None of the values below was calculated or measured; each is a machine-learned estimate of what the named method would yield. Some random noise has been added.

The predicted relaxed work of separation (impurity left on the energetically preferred surface) for the NiAl(110)/B-ended aluminium diboride-type YB2(0001) interface with Cr at a dose of 7.4e14 cm^-2 (remark: this method has passed no lab check, and failed one on pairs that react), using ML-predicted r2SCAN+rVV10, is 3.1 J/m².
Method: ML-predicted r2SCAN; property: dopant segregation energy; structure: P occupying one Si site at the RhBi (relaxed from COD 9008914)/Si(001) interface (remark: an idealized interface); value: -0.62 eV.
The short answer is that the ML-predicted r2SCAN+rVV10 work of separation after relaxation for the interface between In(101) and YF3(010) (β-YF3 structure) containing S at an areal density of 4.5 nm^-2 (remark: this method failed a lab check: a work of adhesion's change between two substrates) is about 0.3 J/m².
Checked the ML-predicted r2SCAN segregation energy (negative when the best interface site is more stable than a site inside the semiconductor) for Te on the Ge sublattice sitting between the Ca5Au3 film and the Ge(111) surface (remark: an idealized interface) and got about -3.66 eV.
Evaluating the impurity-modified work of separation for a layer of Ni(111) on a substrate of Ti-ended Ti3AlC2(0001) (312 MAX structure) with 6.2e14 atoms/cm² of N sandwiched between them (remark: not checked against measurements) with ML-predicted r2SCAN gives about 3.4 J/m².
For the segregation energy (minimum dopant energy over interface sites minus its energy within the semiconductor) for Si occupying one Ge site at the plane of contact between Gd3Si5 and Ge(111) (remark: an idealized interface), the ML-predicted r2SCAN value is -0.1 eV.
Result for Bi at a site normally held by C with an interstitial Al atom as its nearest neighbour in 3C-SiC (remark: all defects neutral), ML-predicted HSE06 level, pairwise binding energy: -0.6 eV.
With ML-predicted r2SCAN+rVV10, the relaxed adhesion energy (work per area to split the interface, minimized over which surface keeps the impurity) for the W(110)/Co-ended CoSi(111) (FeSi structure) stack with 0.43 ML of O between the layers (remark: this method has passed no lab check, and failed one on pairs that react) is 2.29 J/m2.
For the incremental interstitial binding energy of a vacant site bordered by four N in substitutional positions in Ge (Fd-3m) after capturing one Zr atom in an interstitial position (remark: all defects neutral), ML-predicted HSE06 yields 3.3 eV.
With the ML-predicted HSE06 functional, the pairing energy (isolated neutral defects minus neutral pair, positive if bound) for the first-neighbour pair formed by the P-on-Sn substitution and P substituting for O in rutile SnO2 works out to 3.6 eV.
Property: work of separation (relaxed, with the impurity staying on whichever surface gives the lower energy); system: the interface between Co(0001) and pseudobrookite-type Ta3N5(011) containing B at an areal density of 4.5 nm^-2 (remark: this method failed its lab check); ML-predicted r2SCAN+rVV10 value: 2.1 J/m2.
